According to ML-DFT (r2SCAN), Ba<sub>3</sub>Zr<sub>5</sub> (No. 189) has a reflectance at the dip of 52.0 %.
At the ML-DFT (r2SCAN) level, Hf<sub>3</sub>PdPt<sub>2</sub>In<sub>3</sub> (No. 189) shows a bulk modulus (K) of 153 GPa.
According to ML-r2SCAN+rVV10, CuZn(110) on CeO2(111) (fluorite structure) (remark: this method failed a lab check) has an equilibrium contact angle of 109 degrees.
According to ML-r2SCAN+U, CrGeNbO6 (P42nm) has a second-order elastic constant C<sub>66</sub> of 224.7 GPa.